Crystal & Space group & Method & Remark & Result \\
\hline
Na7AgO8 & C2/m & ML-r²SCAN & without LO-TO splitting & top optical phonon 726 cm⁻¹ \\
Cr(110) on OsB2(210) (ruthenium diboride structure) & - & ML-r2SCAN+rVV10 & this method failed a lab check & work of separation 4.2 J/m² \\